A fitted model's guesses.

Sodium vacancy (V_{Na}) diffusion in Na2FeS2 (#72) (ion charge: 2, path: the easiest) was studied in ML-r²SCAN+rVV10 on a learned potential's paths, where its migration barrier equals 0.38 eV. Within ML-r²SCAN with HSE06 band edges, a phosphorus vacancy in Sr3Ga2P4 (#15) (remark: further charges may be stable) is found to have a transition level above valence band (0/-1) of 1.01 eV. PtSn2 on AlP(001) was studied in ML-r²SCAN with HSE06 band edges (remark: this method failed a lab check), where its electron barrier equals 0.85 eV. Within ML-r²SCAN+rVV10, Rb3Mg3CoHg6Se12 (#36) (temperature: 300) is found to have a mean lattice thermal conductivity with one isotope of each element at 300 K by the Boltzmann equation in r2SCAN of 0.297 W/(m K). HfTi2Rh (#71) was studied in ML-PBEsol, where its predicted band gap equals 0.00 eV. CuCd2InS4 (#1) was studied in ML-r²SCAN, where its electronic permittivity by r2SCAN equals 7.07. Ca2VTe3 (#71) was studied in ML-r²SCAN+U, where its shear modulus equals 28.4 GPa. Within ML-r²SCAN, a (11-20)-oriented RbMnZn2(BO3)2F surface (#163) (from the bulk band edges) is found to have an ionization energy of 5.28 eV. Within an ML model of a dielectric-dependent hybrid with spin–orbit coupling, β-In0.5Al1.5O3/β-Ga2O3 on β-Al0.25Ga1.75O3(010) (remark: this method failed a lab check) is found to have a hole barrier from the first layer into the second of -0.22 eV. Within ML-r²SCAN+rVV10, Ba2Al2GeTeSeS (#1) is found to have a mean electron effective mass of 0.39 m_e. YO_x-inserted amorphous SiO2/HfO2 at a cation dose of 10.9×10¹⁴ cm⁻² was studied in ML-r²SCAN (remark: a learned potential made the glass; this method failed a lab check; the HfO2 is largely crystalline), where its threshold shift equals -0.389 V. Within ML-DD-RSH-CAM, a fluorine-on-sulfur substitution in SbPS (#14) (remark: further charges may be stable) is found to have a transition level above valence band (+1/0) of 1.02 eV.